Machine-learning estimates, not calculations

[ML-r2SCAN+rVV10] cubic SnF3(100)/cubic BaZrO3(110): work of separation = 1.3 J/m²
[ML-r2SCAN+rVV10] CrB-type NiB(111)/cubic NiAl(110): work of separation = 3.4 J/m²
[ML-r2SCAN+rVV10] hexagonal Mg(0001)/cubic ScSb(100): work of separation = 1 J/m²
[ML-r2SCAN+rVV10] CsCl-type TiRe(100)/NaCl-type PaN(100): work of separation = 4.3 J/m²
[ML-r2SCAN+rVV10] hexagonal GaS(0001)/monoclinic Nb2O5(001): work of separation = 0.2 J/m²
[ML-r2SCAN+rVV10] Fm-3m NiSi2(111) on Pm-3n V3Ge(111): work of separation = 4.1 J/m²
[ML-r2SCAN+rVV10] Pm-3m RbCaF3(110) on I-42m Cu2CdGeTe4(110): work of separation = 0.5 J/m²
[ML-r2SCAN+rVV10] cubic Co2MnSi(211)/tetragonal MoO2(100): work of separation = 1.7 J/m²
[ML-r2SCAN+rVV10] Zr(0001)/Ta-terminated TaN(0001) (tungsten carbide structure) stack (remark: this method has passed no lab check, and failed one on pairs that react): work of separation = 4.6 J/m²
[ML-r2SCAN+rVV10] tetragonal Sn(101)/yellow TlI(010) (remark: this method failed a lab check: work of separation): work of separation = 0.4 J/m²
[ML-r2SCAN+rVV10] orthorhombic YGe3(001)/hexagonal NbN(10-11): work of separation = 2.9 J/m²
[ML-r2SCAN+rVV10] R-3m RbDyS2(10-11) on P63mc AlN(10-10): work of separation = 0.8 J/m²